Neural-network predictions (not first-principles results)

Compound  Symmetry  System  Method  Remark  Result
Mg(HTeO$_{3}$)$_{2}$·4H$_{2}$O  C2/c, monoclinic  -  ML-HSE06  -  clamped-ion dielectric permittivity ε(∞) 2.79
Co2FeAg  Fm-3m  (110) surface  ML-r2SCAN  -  electron work function 4.55 eV
GaCrSnO$_{6}$  P4$_{2}$nm, tetragonal  -  ML-r2SCAN  -  rigidity modulus 97 GPa
Bi$_{3}$W gate electrode on amorphous Al$_{2}$O$_{3}$, with 2 O/nm² at the interface  -  -  ML-r2SCAN  a learned potential made the glass  W$_{sep}$ (unrelaxed) 0.93 J m⁻²
Ba$_{3}$Zr$_{2}$MoO$_{9}$  C2/m, monoclinic  -  ML-r²SCAN+U  -  CBM effective mass 0.73 m0
1L-GeS supported on ZrC(100)  -  -  ML-r²SCAN+rVV10  -  W$_{ad}$ (unrelaxed) 1.03 J m⁻²
Ag(C$_{4}$Tl$_{4}$N$_{2}$)(NO$_{2}$)  P1, triclinic  -  ML-r²SCAN and r²SCAN+rVV10  -  ε(0) 16.1
Cs$_{2}$MgHfS$_{4}$  Fddd, orthorhombic  -  ML-r²SCAN+rVV10  -  bulk modulus B$_{0}$ 18.3 GPa